Machine-learning estimates, not calculations

LaSn3(111) on TaVO5(010) / ML-predicted r2SCAN+rVV10 (remark: this method failed a lab check: work of separation) / work of interfacial separation: 1 J m-2
Nb3Sn(100) on NdPt2(100) / ML-predicted r2SCAN+rVV10 / work of interfacial separation: 4.2 J m-2
CuAl2(101) on SrCO3(001) / ML-predicted r2SCAN+rVV10 (remark: this method failed a lab check: work of separation) / work of interfacial separation: 0.4 J m-2
CsPbCl3(100) on RbF(100) / ML-predicted r2SCAN+rVV10 / work of interfacial separation: 0.4 J m-2
Fe(100) on AlInAs2(112) [zincblende (110)] / ML-predicted r2SCAN+rVV10 (remark: this method failed a lab check: work of separation) / work of interfacial separation: 2.4 J m-2
TiO2(110) (P4_2/mnm) on AlN(0001)A / ML-predicted r2SCAN+rVV10 / work of interfacial separation: 1.5 J m-2
SrBi2Ta2O9(100) on ZnIn2Se4(100) / ML-predicted r2SCAN+rVV10 / work of interfacial separation: 0.7 J m-2
TiW(110) [bcc (110)] on Tl(10-11) / ML-predicted r2SCAN+rVV10 / work of interfacial separation: 2 J m-2
LaNi2(111) on TiGa3(001) / ML-predicted r2SCAN+rVV10 / work of interfacial separation: 2.4 J m-2
NiAl(110) on Bi2Ir2O7(110) / ML-predicted r2SCAN+rVV10 / work of interfacial separation: 2.9 J m-2
Fm-3m SrF2(110) on R-3m CuAlO2(11-20) / ML-predicted r2SCAN+rVV10 / work of interfacial separation: 1 J m-2
Fd-3m MgAl2O4(100) on Cmc21 Cs2S3(010) / ML-predicted r2SCAN+rVV10 / work of interfacial separation: 0.8 J m-2
P63/mmc Ru(0001) on I-42m V3S(100) / ML-predicted r2SCAN+rVV10 / work of interfacial separation: 4.3 J m-2
F-43m ZnSe(111)A on P-3m1 SrZn2P2(0001) / ML-predicted r2SCAN+rVV10 / work of interfacial separation: 0.9 J m-2
Sr3As4(110) on FeAs2(101) / ML-predicted r2SCAN+rVV10 / work of interfacial separation: 1.1 J m-2
LaCu2(10-10) on Si2N2O(110) / ML-predicted r2SCAN+rVV10 (remark: this method failed a lab check: work of separation) / work of interfacial separation: 2.4 J m-2
Cmcm ScSi(111) on Cmcm Hf3AlN(001) / ML-predicted r2SCAN+rVV10 / work of interfacial separation: 2.4 J m-2
Ir3Si(110) on NdPt2(110) / ML-predicted r2SCAN+rVV10 / work of interfacial separation: 4.2 J m-2
C2/m CuAl(10-1) on P63/mmc BaAgSb(10-12) / ML-predicted r2SCAN+rVV10 (remark: this method failed a lab check: work of separation) / work of interfacial separation: 1.5 J m-2
TaN(10-10) (P-6m2) on ThTe(100) / ML-predicted r2SCAN+rVV10 / work of interfacial separation: 3.3 J m-2
I4/mcm CuAl2(110) on I4/mmm Ca2ZnN2(001) / ML-predicted r2SCAN+rVV10 (remark: this method failed a lab check: work of separation) / work of interfacial separation: 1.4 J m-2
Cu6Sn5(110) on Ru5Si3(010) / ML-predicted r2SCAN+rVV10 / work of interfacial separation: 3.3 J m-2
Ti2Se(010) on NbSe2(0001) / ML-predicted r2SCAN+rVV10 / work of interfacial separation: 1.9 J m-2
Cmmm Ta5B6(010) on C2/m Nb2Se(100) / ML-predicted r2SCAN+rVV10 / work of interfacial separation: 3.6 J m-2
Ag(001)–Mn5Si3-structured Ti5Si3(10−10) interface / ML-predicted r2SCAN+rVV10 (remark: this method has passed no lab check, and failed one on pairs that react) / work of separation (WoS): 2.5 J m-2
P4/mbm Nb3B2(110) on P42/mnm SnO2(100) / ML-predicted r2SCAN+rVV10 (remark: this method failed a lab check: work of separation) / work of interfacial separation: 4.7 J m-2
TaIr3(100) on YPt2(100) / ML-predicted r2SCAN+rVV10 / work of interfacial separation: 4.7 J m-2
Cu(001)–TiAl-terminated antiperovskite-structured Ti3AlC(111) interface / ML-predicted r2SCAN+rVV10 (remark: this method has passed no lab check, and failed one on pairs that react) / work of separation (WoS): 3.8 J m-2
P6/mmm YSi2(11-20) on P6422 TaSi2(10-11) / ML-predicted r2SCAN+rVV10 / work of interfacial separation: 2.2 J m-2
fcc Co(100) on Co2MnGa(111) / ML-predicted r2SCAN+rVV10 / work of interfacial separation: 4.9 J m-2
LaSb(100) on Ti5Al2C3(0001) / ML-predicted r2SCAN+rVV10 / work of interfacial separation: 2.3 J m-2
Cd(0001) on MgPd(110) / ML-predicted r2SCAN+rVV10 / work of interfacial separation: 1.7 J m-2